Values estimated by a neural network for known or invented materials:

CdLa4Mg2S2Se7 in Cmc2_1 was studied in ML-r²SCAN+rVV10, where its hole mass equals 1.0 m_e.
Within ML-DFT (r2SCAN), ZrBeW3N8 in I-42d is found to have an electronic permittivity of 8.
a Ni(001)/YAlO3(010) (orthorhombic perovskite structure) stack was studied in ML-r²SCAN+rVV10 (remark: this method failed a lab check), where its work of separation equals 2.4 J/m².
Within ML-r²SCAN+U+rVV10, LuO7OsTl4 in P1 is found to have a shear modulus of 21 GPa.
Within ML-r²SCAN+U, CuO3Y in C2/m (remark: without LO-TO splitting) is found to have a highest zone-center phonon frequency of 717 cm⁻¹.
Nb3Sb/H-terminated diamond(110) was studied in ML-DFT (r2SCAN), where its interface energy equals 0.6 J/m².
Within ML-DFT (r2SCAN), F8NpPbZn2 in Pmmm is found to have a mean electron effective mass of 27 electron masses.
Mg8Cd7SnSe8S8 in Cm was studied in ML-HSEsol, where its formation energy equals -1.1 eV per atom.
K2CuFe2(SeH)Se3 in Aem2 was studied in ML-hybrid DFT (HSE06), where its predicted band gap equals 2.0 eV.
Within ML-DFT (r2SCAN), Rh2Sb on GaN(10-10) is found to have an interface energy of 1.6 J/m².
Within ML-r²SCAN+rVV10, LaYO3(001) on top of SrMoO4(112) (remark: this method failed a lab check) is found to have a work of separation of 1.4 J/m².
Within ML-r²SCAN+rVV10 with HSE06 band edges, a Pt3Sn(111)/ZrSiO4(101) (zircon structure) stack is found to have an electron barrier of 3.5 eV.
HfOs/GaAs(100) was studied in ML-r²SCAN with HSE06 band edges (remark: this method failed a lab check), where its electron barrier equals 0.5 eV.
Within ML-DFT (r2SCAN), Ag7As4Y3 in C2/m is found to have a plasma frequency of 2.2 eV.
Within ML-DFT (r2SCAN), As2Pd7Ta in I4/mmm is found to have a plasma frequency of 3.4 eV.
A Se vacancy (V_Se) in F3Ga3O2SeSr in P-1 was studied in ML-hybrid DFT (HSE06) (remark: further charges may be stable), where its transition level above valence band (0/-1) equals 2.8 eV.
the In0.6875Al0.25Ga0.0625Sb–Ga0.3125In0.6875Sb heterointerface, coherently strained to (001)-oriented InSb was studied in ML-HSE06 + SOC (remark: this method failed a lab check), where its electron barrier from the first layer into the second equals -0.3 eV.
AlCNSi in Pmn2_1 was studied in ML-DFT (r2SCAN), where its static dielectric constant equals 9.
Within ML-r²SCAN+rVV10, AlGaAs2(001) [zincblende (100)] on top of monoclinic ZrO2(11-1) (remark: this method failed a lab check) is found to have a work of separation of 0.8 J/m².
Ba12CoHf10O36Ta in R3m was studied in ML-r²SCAN+rVV10, where its hole mass equals 8 m_e.
a-InSeS (atomic ratio In:Se:S = 34:25:41) was studied in ML-r²SCAN+rVV10 (remark: a learned potential made the glass), where its Young's modulus equals 35 GPa.
Within ML-DFT (r2SCAN), a crystalline TaTc gate electrode on a-ZrO2, interfacial oxygen 2 nm⁻² (remark: a learned potential made the glass) is found to have a unrelaxed work of separation of 3.3 J/m².
Substitutional Ge on the As site (Ge_As) in As3Be2PSi2 in C2 (growth conditions giving the lowest defect formation energy) was studied in ML-r²SCAN with HSE06 band edges (remark: further charges may be stable), where its formation energy with Fermi level in mid gap equals 0.9 eV.
A Ru vacancy (V_Ru) in NbRuSb in F-43m was studied in ML-r²SCAN with HSE06 band edges (remark: further charges may be stable), where its transition level above valence band (0/-1) equals 1.0 eV.